Output of a DFT surrogate

We ran ML-r²SCAN+rVV10 with HSE06 band edges on ML ZrS₃ on a TiN(110) electrode (remark: this method failed a lab check) and found that its electron barrier is 0.2 eV.
When ML MoSSe (S side down) on a TiSe₂ electrode is calculated with ML-r²SCAN+rVV10 with HSE06 band edges (remark: this method failed a lab check), the electron barrier is 1.0 eV.
We ran ML-r²SCAN+rVV10 with HSE06 band edges on ML α-In₂Se₃ (octahedral In down) on an IrO₂(110) electrode (remark: this method failed a lab check) and found that its electron barrier is 0.1 eV.
When ML ZrNCl on a TiN(100) electrode is calculated with ML-r²SCAN+rVV10 with HSE06 band edges (remark: this method failed a lab check), the electron barrier is 0.0 eV.
We ran ML-r²SCAN+rVV10 with HSE06 band edges on ML PtTe₂ on a PtTe electrode (remark: this method failed a lab check) and found that its electron barrier is 0.8 eV.
When ML MoSSe (S side down) on a Ta₂Se electrode is calculated with ML-r²SCAN+rVV10 with HSE06 band edges (remark: this method failed a lab check), the electron barrier is 0.1 eV.
We ran ML-r²SCAN+rVV10 with HSE06 band edges on ML MoS₂ on a Rh(100) electrode (remark: this method failed a lab check) and found that its electron barrier is 0.9 eV.
We ran ML-r²SCAN+rVV10 with HSE06 band edges on ML BiOBr on a Tl(0001) electrode (remark: this method failed a lab check) and found that its electron barrier is -0.5 eV.
We ran ML-r²SCAN+rVV10 with HSE06 band edges on ML GaS on a Tl(101̄0) electrode (remark: this method failed a lab check) and found that its electron barrier is 0.4 eV.
We ran ML-r²SCAN+rVV10 with HSE06 band edges on ML ZrS₃ on an Al(100) electrode (remark: this method failed a lab check) and found that its electron barrier is 0.1 eV.
We ran ML-r²SCAN+rVV10 with HSE06 band edges on ML PbI₂ on a Mo(110) electrode (remark: this method failed a lab check) and found that its electron barrier is 1.0 eV.
We ran ML-r²SCAN+rVV10 with HSE06 band edges on monolayer MoSSe (Se side down) on Rh(100) (remark: this method failed a lab check) and found that its electron barrier is 1.0 eV.
We ran ML-r²SCAN+rVV10 with HSE06 band edges on ML MoSe₂ on a CuZn(110) electrode (remark: this method failed a lab check) and found that its electron barrier is 0.6 eV.
We ran ML-r²SCAN+rVV10 with HSE06 band edges on monolayer MoSSe (S side down) on TiS2 (remark: this method failed a lab check) and found that its electron barrier is 1.4 eV.
When monolayer h-BN on In(101) is calculated with ML-r²SCAN+rVV10 with HSE06 band edges (remark: this method failed a lab check), the electron barrier is 2.5 eV.
We ran ML-r²SCAN+rVV10 with HSE06 band edges on monolayer h-BN on Ag(110) (remark: this method failed a lab check) and found that its electron barrier is 2.3 eV.
We ran ML-r²SCAN+rVV10 with HSE06 band edges on ML SnS₂ on a TiN(100) electrode (remark: this method failed a lab check) and found that its electron barrier is 0.1 eV.
We ran ML-r²SCAN+rVV10 with HSE06 band edges on ML GaS on an Ir(110) electrode (remark: this method failed a lab check) and found that its electron barrier is 0.9 eV.
We ran ML-r²SCAN+rVV10 with HSE06 band edges on ML BiOCl on a VTe₂ electrode (remark: this method failed a lab check) and found that its electron barrier is 0.2 eV.
When ML α-In₂Se₃ (tetrahedral In down) on a Pd(100) electrode is calculated with ML-r²SCAN+rVV10 with HSE06 band edges (remark: this method failed a lab check), the electron barrier is 0.4 eV.
We ran ML-r²SCAN+rVV10 with HSE06 band edges on ML GeSe on a Ni(111) electrode (remark: this method failed a lab check) and found that its electron barrier is 0.9 eV.
We ran ML-r²SCAN+rVV10 with HSE06 band edges on monolayer MoSe2 on ZrC(100) (remark: this method failed a lab check) and found that its electron barrier is 0.3 eV.
We ran ML-r²SCAN+rVV10 with HSE06 band edges on monolayer SnS on Td-WTe2 (remark: this method failed a lab check) and found that its electron barrier is 1.6 eV.
When ML MoS₂ on a NiSi₂(111) electrode is calculated with ML-r²SCAN+rVV10 with HSE06 band edges (remark: this method failed a lab check), the electron barrier is 0.5 eV.
We ran ML-r²SCAN+rVV10 with HSE06 band edges on ML ZrNCl on a ZrSiSe electrode (remark: this method failed a lab check) and found that its electron barrier is 0.4 eV.
When ML MoS₂ on a Pt₃Sn(111) electrode is calculated with ML-r²SCAN+rVV10 with HSE06 band edges (remark: this method failed a lab check), the electron barrier is 0.7 eV.
When ML InSe on an Ir(110) electrode is calculated with ML-r²SCAN+rVV10 with HSE06 band edges (remark: this method failed a lab check), the electron barrier is 0.7 eV.
We ran ML-r²SCAN+rVV10 with HSE06 band edges on ML Bi₂Se₃ on a Sb(011̄2) electrode (remark: this method failed a lab check) and found that its electron barrier is -0.7 eV.
When monolayer BiOI on Zr(10-10) is calculated with ML-r²SCAN+rVV10 with HSE06 band edges (remark: this method failed a lab check), the electron barrier is -0.7 eV.
We ran ML-r²SCAN+rVV10 with HSE06 band edges on ML MoSSe (Se side down) on a PtTe electrode (remark: this method failed a lab check) and found that its electron barrier is 1.2 eV.
When ML Bi₂Te₃ on an Ir(111) electrode is calculated with ML-r²SCAN+rVV10 with HSE06 band edges (remark: this method failed a lab check), the electron barrier is -0.6 eV.
When ML MoS₂ on a W(111) electrode is calculated with ML-r²SCAN+rVV10 with HSE06 band edges (remark: this method failed a lab check), the electron barrier is 0.7 eV.